{"formula": "HfO2", "sg": "P21/c", "case": "Nb on Hf's site", "xc": "ML-PBE0", "remark": "further charges may be stable", "(0/-) acceptor level above the valence band [eV]": 4.67}
{"formula": "BaIn2Se4", "sg": "No. 70", "case": "Mg_In center", "xc": "ML-r2SCAN+rVV10 with HSE06 band edges", "remark": "further charges may be stable", "(0/-) acceptor level above the valence band [eV]": 0.53}
{"formula": "Cu2HgGeO4", "sg": "No. 31", "case": "Va_Hg center", "xc": "ML-r2SCAN with HSE06 band edges", "remark": "further charges may be stable", "(0/-) acceptor level above the valence band [eV]": 0.15}
{"formula": "copper selenophosphate", "sg": "No. 121", "case": "Br_Se center", "xc": "ML-r2SCAN with HSE06 band edges", "remark": "further charges may be stable", "(0/-) acceptor level above the valence band [eV]": 0.41}
{"formula": "Ag6Zn3Sn3Se4S8", "sg": "No. 8", "case": "vanadium replacing Sn", "xc": "ML-r2SCAN with HSE06 band edges", "remark": "further charges may be stable", "(0/-) acceptor level above the valence band [eV]": 0.87}
{"formula": "Sc3CuSnS7", "sg": "No. 173", "case": "Mg_Sc center", "xc": "ML-HSE06", "remark": "further charges may be stable", "(0/-) acceptor level above the valence band [eV]": 0.35}
{"formula": "magnesium telluride", "sg": "No. 225", "case": "F_Te center", "xc": "ML-r2SCAN with HSE06 band edges", "remark": "further charges may be stable", "(0/-) acceptor level above the valence band [eV]": 1.54}
{"formula": "CaZn(CO3)2", "sg": "R-3", "case": "Li on Zn's site", "xc": "ML-DD-RSH-CAM", "remark": "further charges may be stable", "(0/-) acceptor level above the valence band [eV]": 2.13}
{"formula": "Cu2CdSnSe2S2", "sg": "No. 5", "case": "N_Se center", "xc": "ML-DD-RSH-CAM", "remark": "further charges may be stable", "(0/-) acceptor level above the valence band [eV]": 0.79}
{"formula": "Na4Ca2MgSi2N6", "sg": "No. 12", "case": "Li_Mg center", "xc": "ML-HSE06", "remark": "further charges may be stable", "(0/-) acceptor level above the valence band [eV]": 0.61}
{"formula": "BaCu2GeTe4", "sg": "No. 152", "case": "F_Te center", "xc": "ML-HSE06", "remark": "further charges may be stable", "(0/-) acceptor level above the valence band [eV]": 0.40}
{"formula": "MgZnSe2", "sg": "R3m", "case": "F on Se's site", "xc": "ML-r2SCAN+rVV10 with HSE06 band edges", "remark": "further charges may be stable", "(0/-) acceptor level above the valence band [eV]": 2.44}
{"formula": "InTaO4", "sg": "Cmcm", "case": "Ta on In's site", "xc": "ML-r2SCAN with HSE06 band edges", "remark": "further charges may be stable", "(0/-) acceptor level above the valence band [eV]": 4.74}
{"formula": "strontium cyanamide", "sg": "No. 166", "case": "Mg_Sr center", "xc": "ML-r2SCAN with HSE06 band edges", "remark": "further charges may be stable", "(0/-) acceptor level above the valence band [eV]": 4.56}
{"formula": "CuBSe2", "sg": "No. 122", "case": "N_Se center", "xc": "ML-r2SCAN with HSE06 band edges", "remark": "further charges may be stable", "(0/-) acceptor level above the valence band [eV]": 0.05}
{"formula": "KAsF6", "sg": "R-3m", "case": "Sb on F's site", "xc": "ML-r2SCAN with HSE06 band edges", "remark": "further charges may be stable", "(0/-) acceptor level above the valence band [eV]": 6.13}